formula  symmetry  case  theory  remark  result
W(Sb) alloy at 750 K  -  -  ML-DFT-r2SCAN  -  free energy of segregation to grain boundaries -1.8 eV
rhombohedral PtGe5Te4  R-3m, rhombohedral  -  ML-DFT-r2SCAN  -  bulk modulus 49 GPa
Ca5Sb2Te2  Cmce  -  ML-r²SCAN+rVV10  -  mean lattice thermal conductivity with one isotope of each element at 300 K by the Boltzmann equation in r2SCAN 1.1 W/(m K)
cubic IrBe  Pm-3m, cubic  -  ML-DFT-PBEsol  -  phonon-limited resistivity at 300 K 6 μΩ cm
Te-Sb-Si-Ge-Se glass (27 at.% Sb, 12 at.% Si, 8 at.% Ge and 4 at.% Se, balance Te)  -  -  ML-r²SCAN+D3  a learned potential made the glass  predicted gap without tail states 1.1 eV
S-Se-Ge glass (26 at.% Se and 24 at.% Ge, balance S)  -  -  ML-r²SCAN with HSE06's shift  a learned potential made the glass; this method failed a lab check  predicted Tauc gap 2.1 eV
GaP0.8125As0.1875/Cd0.5Zn0.5Se heterostructure on InP(001)  -  -  ML-HSE06 + SOC  this method failed a lab check  electron barrier from the first layer into the second -0.2 eV
thallium(0001)/magnesium orthosilicate (100) interface  -  -  ML-r²SCAN+rVV10  this method failed a lab check  work of separation 0.6 J/m²
(1 0 0)-oriented cubic Th7MoN8 surface  Fm-3m, cubic  -  ML-RPBE  -  adsorption energy of C by RPBE 2.1 eV
orthorhombic Ca4PBr5  Cmmm, orthorhombic  -  ML-DFT-r2SCAN  -  shear modulus 16 GPa
Cu2In2SiSe3  C2  (30-1) surface  ML-DFT-r2SCAN  -  surface energy 0.4 J/m2
K3GdMgHfO6  C2  -  ML-DFT-HSE06  -  predicted band gap 5.5 eV
(1 0 1)-oriented tetragonal Cs2KMg3P3 surface  P4/nmm, tetragonal  -  ML-r²SCAN+rVV10  -  ionization energy 2.6 eV
monoclinic SrSi7N10  Pc, monoclinic  point defect N_Si  ML-r²SCAN with HSE06 band edges  further charges may be stable  transition level above valence band (+1/0) 1.3 eV
GaSb0.75As0.25/cadmium selenide heterostructure on GaAs(001)  -  -  ML-HSE06 + SOC  this method failed a lab check  hole barrier from the first layer into the second 1.4 eV
monolayer WS2 on VN(100)  -  -  ML-r²SCAN+rVV10 with HSE06 band edges  this method failed a lab check  electron barrier 0.3 eV
rhombohedral CuAgTeS3  R3, rhombohedral  -  ML-DFT-r2SCAN  -  bulk modulus 41 GPa
trigonal Pt3Cd2Cu4  P-3m1, trigonal  -  ML-r²SCAN+rVV10  -  predicted band gap 0.0 eV
Ga0.8125In0.1875Sb/Al0.1875In0.8125As heterostructure on GaSb(001)  -  -  ML-HSE06 + SOC  this method failed a lab check  electron barrier from the first layer into the second -0.6 eV
monoclinic LiLa(CO3)2  C2/c, monoclinic  -  ML-DFT-r2SCAN  -  hole mass 3 m_e
rhombohedral CdInPS  R3m, rhombohedral  point defect Mg_In  ML-r²SCAN+rVV10 with HSE06 band edges  further charges may be stable  transition level above valence band (0/-1) 0.1 eV
(0 1 0)-oriented monoclinic TaW3Si4 surface  Cm, monoclinic  -  ML-DFT-r2SCAN  -  surface energy 2.3 J/m2
(0 0 1)-oriented tetragonal YGaTe surface  P4/nmm, tetragonal  -  ML-optB86b-vdW  -  surface energy 0.3 J/m2
(1 3 0)-oriented orthorhombic Pd3CuAl surface  Cmcm, orthorhombic  -  ML-DFT-r2SCAN  -  work function 4.8 eV